Estimates from a network trained on simulations (not calculations).

With ML-r2SCAN, we obtain for zirconium tantalum nitride (Zr$_{9}$Ta$_{2}$N$_{11}$) (space group P$\bar{6}$m2) an estimated E$_{gap}$ of 0.0 eV.
With ML-r2SCAN, we obtain for Sr$_{2}$Rh$_{3}$Ga intermetallic (space group P3m1) an estimated E$_{gap}$ of 0.0 eV.
With ML-r2SCAN, we obtain for gallium titanium oxide (Ga$_{2}$Ti$_{2}$O$_{7}$) (space group R32) an estimated E$_{gap}$ of 3.5 eV.
Calculations on Y2Ga2RhAu (space group P2/c) with ML-r2SCAN yield an estimated E$_{gap}$ of 0.0 eV.
With ML-r2SCAN, we obtain for strontium iridium germanide (SrIrGe$_{3}$) (space group I4mm) an estimated E$_{gap}$ of 0.0 eV.
Calculations on PaLiSb$_{2}$S$_{6}$ (space group R3) with ML-r2SCAN+rVV10 yield an estimated E$_{gap}$ of 1.4 eV.
With ML-r2SCAN, we obtain for Ce$_{4}$Fe$_{2}$Sn$_{5}$ intermetallic (space group C2/m) an estimated E$_{gap}$ of 0.0 eV.
Calculations on lanthanum vanadium oxide (La$_{3}$VO$_{7}$) (space group Cmcm) with ML-r2SCAN yield an estimated E$_{gap}$ of 1.9 eV.